Neural-network predictions for known or invented materials:

Calculations on Y7Po8 (Fm-3m, cubic) with ML-r2SCAN+rVV10 yield a formation enthalpy of -1.30 eV per atom.